Machine-learning estimates, not calculations

YbSi₂ (101̄1) grown on MgAu (110) by ML-r²SCAN+rVV10 -> work per unit area to separate the interface into two free surfaces 1.5 J/m2
P63/mmc Hf(0001) on P63/mmc RhTe(10-11) by ML-r²SCAN+rVV10 -> work per unit area to separate the interface into two free surfaces 3.73 J/m2